Estimates, from a fitted model

For each compound: ML-estimated band gap [electronvolts]; ML-estimated point of fusion [kelvin]; ML-estimated Debye temperature [K]; ML-estimated total thermal conductivity [W/(m K)]
ordered Ga0.5Al0.5Cl2: 5.0 381 156 1.0
SmZnAsSe: 1.3 1714 264 1.9
Ba2Ir0.05Os0.95O5: 0.67 1654 286 1.8
K2ZrCl4Br2: 3.7 903 173 0.77
AlCsS2: 4.7 1284 187 1.5
Ru2CoO4: 1.0 1653 418 7.4
Tl3NbSe4 (I-43m, cubic): 1.7 904 116 0.33
F2S7: 2.8 331 190 1.9
Y1.98Sm0.02O3: 5.7 2639 484 10
YAgGeS4 (P21/c, monoclinic): 2.6 1206 263 1.0
Mn2H2SeO5 (Pnma, orthorhombic): 3.9 965 386 1.7
W3Fe2O8 (P63mc, hexagonal): 1.1 1661 381 5.4
RbLi8B21S36: 3.3 814 311 3.6
Ag3MoSe3Cl3: 2.0 716 139 0.41
P0.85La0.15O2: 6.6 1019 397 3.5
O6Se5I2N2: 2.6 505 168 1.6
Zr0.2Si0.8O2: 7.0 1699 595 4.6
La2Sn2Se7: 0.9 1276 212 0.72
AgAl0.9Ga0.1GeTe4: 0.9 928 184 1.0
PAgH2O4: 4.5 668 273 1.1
YVS2O8: 2.8 1057 418 2.5
As0.08Cd3H2CSe0.92O8: 4.2 998 289 1.3
GaN0.9999C0.0001 (F-43m): 3.3 2432 628 190
Ti2Se5 (Pbcn, orthorhombic): 0.22 1311 244 1.6